Learned estimates of DFT results for materials that may not exist (not calculations)

ordered ThGaAs0.5P0.5 in P-6m2, No. 187 | ML-HSE06 | predicted band gap 0.0 eV
CaMg4TiCu3Rh2 in P-3m1, No. 164 | ML-r²SCAN | plasma frequency 3.8 eV
amorphous silicon tantalum yttrium oxynitride (Ta/(Si+Ta+Y) = 0.42, Y/(Si+Ta+Y) = 0.04, N/(N+O) = 0.36) | ML-r²SCAN (remark: a learned potential made the glass) | predicted gap with tail states 2.5 eV
Rh(La) alloy at 900 K | ML-r²SCAN | free energy of segregation to grain boundaries -1.8 eV
Sr2ThO4 in I4/mmm, (001) surface | ML-r²SCAN | adsorption energy of OH by r2SCAN 1.0 eV
amorphous As12Se10Te63S15 | ML-r2SCAN+D3 (remark: a learned potential made the glass) | formation energy 0.1 eV/atom
amorphous Ge0.52Zn0.36Ga0.12O1.58 | ML-r²SCAN (remark: a learned potential made the glass) | static dielectric constant 10
gadolinium diboride contact on In2AsP (110) | ML-r²SCAN | interface energy 0.0 J/m²
Ni2NS2 in R-3m, No. 166 | ML-optB86b-vdW | predicted band gap 0.0 eV
BaSrMnZrO6 in F-43m, No. 216 | ML-HSE06 | electronic permittivity 5.2
ordered Cd0.75Zn0.25Se in P-43m, No. 215 | ML-r²SCAN | mean lattice thermal conductivity with one isotope of each element at 300 K by the Boltzmann equation in r2SCAN 6 W/(m K)
Zr3WNb4O12N4 in Cm, No. 8 | ML-HSE06 | electronic permittivity 6.6
a-HfO2 covered by Tc3Be | ML-r²SCAN (remark: a learned potential made the glass) | unrelaxed work of separation 2.8 J/m²
amorphous Zr0.52La0.19Ba0.18Si0.11O1.72 | ML-r2SCAN+rVV10 (remark: a learned potential made the glass) | density 5.3 g/cm³
Mn2SiO4 in Pnma, O and Mn on each other's sites, charge: 0 | ML-r²SCAN | energy to exchange two nearby atoms 4.9 eV
intermetallic NdZrMo in P4/nmm, No. 129, (001) face | ML-r²SCAN | work function 2.7 eV
intermetallic TiPdCu2 in Pmmn, No. 59 | ML-r²SCAN | bulk modulus 171 GPa
samarium hafnium oxide Sm2Hf2O7 in Fd-3m, No. 227 | ML-r²SCAN | shear modulus 102 GPa
platinum digermanide contact on N-terminated diamond (110) | ML-r²SCAN | interface energy 5.1 J/m²
CrSnSbO6 in P-31c | ML-r2SCAN+U+rVV10 | energy of formation -1.9 eV per atom
Fm-3m Pt(100) on Fddd Sc2Se3(001) | ML-r2SCAN+rVV10 (remark: this method failed a lab check) | work of separation 2.0 J/m²
GaOCl in P4/nmm, No. 129, (001) face, from the bulk band edges | ML-r²SCAN | ionization potential 8.1 eV
Ni3Sn4 contact on silicon (001), with segregated B | ML-r2SCAN with HSE06 band edges (remark: this method failed a lab check) | electron barrier 0.7 eV
La2Ni3 contact on gallium antimonide (001) | ML-r²SCAN | interface energy -1.5 J/m²